Estimates, from a fitted model

For each compound: ML-estimated bandgap [eV]; ML-estimated Young modulus [GPa]; ML-estimated volume per atom [Å³/atom]; ML-estimated thermal conductivity [W m⁻¹ K⁻¹]; ML-estimated formation enthalpy [eV/at.]
TiCuS2 is 0.79 98 16.73 1.38 -1.11
I0.03Br0.97 is 1.91 11.8 33.8 0.66 -0.06
ZnSb0.94Bi0.06 is 0.55 77 24.8 2.75 -0.08
CeP2BiO8 is 3.32 118 13.18 2.16 -2.73
Ce4Sn3S12 is 1.40 74 22.9 0.88 -1.55
Zr0.43Ta1.57N3.03O0.12 is 1.54 350 11.18 6.0 -1.31
Al0.9In0.1Se is 2.36 42.0 24.8 3.82 -0.89
BaSAs is 1.48 53 29.0 1.17 -1.55
SiPb2Se6 is 1.18 32.6 27.2 0.65 -0.40
Cs2Rb6Cd2Pt3Cl24 is 2.16 19.8 28.6 0.52 -1.47
Pnma Mn0.47Cu0.53SeO3 is 2.87 60 13.37 1.95 -1.14
In1.35Ga0.65HgSe4 is 1.64 46.0 27.1 0.98 -0.57
In4CoS7 is 1.56 68 21.7 2.05 -0.70
I4/m Rb1.44Ti4.79Mn3.21O16 is 1.86 168 11.93 2.46 -2.79
I-43d Nd2FeO4 is 1.87 145 13.64 2.56 -3.07
Tb3GaS6 is 2.76 85 22.5 1.60 -2.00
Co0.2Ru0.8P2 is 0.65 310 14.24 16.5 -0.56
Na0.75Li0.25SbO2 is 3.03 47.4 15.74 1.63 -1.70
LaGdSe3 is 1.43 76 26.6 1.07 -2.17
Sr2ZnK2(SO)2 is 3.49 70 21.2 1.64 -2.08
Sr3Ga2O6 is 3.80 142 13.99 3.46 -2.77
CsCr3Se5 is 0.86 70 23.0 1.46 -0.88
Cs2KBi0.99Sb0.01Br6 is 2.64 18.3 39.8 0.295 -1.53
InP0.8Sb0.2 is 0.91 77 27.0 9.1 -0.29